Estimated by a model fitted to DFT

When the oxygen–iron complex (O_i–Fe_Hf) in polar orthorhombic hafnium oxide [Pca21] is calculated with surrogate HSE06, the binding energy (positive if they attract) (Fe_Hf(-2) + O_i(-2) → Fe_Hf–O_i(-4)) is -0.09 eV.